Estimates for ideal, clean interfaces

{"compound": "LuS(100)/Co2FeAl(100)", "method": "ML-predicted r²SCAN+rVV10", "work of separation [J/m²]": 2.45}